Estimated by a model fitted to DFT

1. HfO2 (Pca21), Mn on Hf's site next to Zr on Hf's site: ML-predicted HSE complex binding energy (positive = bound) for (Mn_Hf–Zr_Hf)[-3] from Mn_Hf[-3] + Zr_Hf[0] 0.1 eV
2. beta-Ga2O3 (C2/m, no. 12), Mn_Ga-Ti_Ga pair: estimated HSE complex binding energy (positive = bound) for (Mn_Ga–Ti_Ga)[+1] from Mn_Ga[0] + Ti_Ga[+1] 0.14 eV
3. 3C-SiC, Te_C-Cl_i pair: ML-estimated HSE complex binding energy (positive = bound) for (Te_C–Cl_i)[+1] from Te_C[+2] + Cl_i[-1] 1.08 eV
4. fluorite CaF2, Mg_Ca-Na_Ca pair: surrogate HSE complex binding energy (positive = bound) for (Mg_Ca–Na_Ca)[+1] from Mg_Ca[+1] + Na_Ca[0] 0.5 eV
5. GaN, Zr_i diffusion, charge state +2: estimated r²SCAN migration barrier 1.75 eV
6. diamond cubic Si (Fd-3m), Pd on Si's site next to Pt on Si's site: surrogate HSE complex binding energy (positive = bound) for (Pd_Si–Pt_Si)[+1] from Pd_Si[0] + Pt_Si[+1] 1.1 eV
7. AlN, In_Al-Se_N pair: ML-predicted HSE complex binding energy (positive = bound) for neutral defects 0.24 eV
8. monoclinic ZrO2 (P21/c), C on Zr's site next to Nb on Zr's site: ML-predicted HSE complex binding energy (positive = bound) for (C_Zr–Nb_Zr)[+1] from C_Zr[0] + Nb_Zr[+1] 0.5 eV
9. GaP, Zr_Ga-O_i pair: ML-estimated HSE (remark: shallow levels aren't counted) transition level ε(0/-1) measured from the VBM 2.1 eV
10. HfZrO4 (Pc), P on Zr's site next to a vacancy of Zr, an ordered alloy: ML-estimated HSE complex binding energy (positive = bound) for (P_Zr–Vac_Zr)[-5] from P_Zr[-1] + Vac_Zr[-4] 0.25 eV
11. low quartz (SiO2), Zn_Si-Li_i pair: surrogate HSE complex binding energy (positive = bound) for (Zn_Si–Li_i)[+1] from Zn_Si[0] + Li_i[+1] 0.66 eV
12. Y2O3 (Ia-3, no. 206), Hf_i diffusion, bixbyite, charge state 0: ML-predicted HSE migration barrier 1.77 eV